Estimates for ideal, clean interfaces

estimated r2SCAN+rVV10 predicts that Cu3Sn(100) on a ZrTe2(0001) substrate has a work of separation of 0.51 J/m².
estimated r2SCAN+rVV10 gives WTe2(001) on a Mo2N(001) substrate a work of separation of 1.3 J/m².